Values estimated by a neural network for real and hypothetical materials (not calculations)

Within ML-DFT (r2SCAN), orthorhombic Sc₂AgGa₃ [Fmmm] is found to have a cohesive energy of 3.76 eV/atom.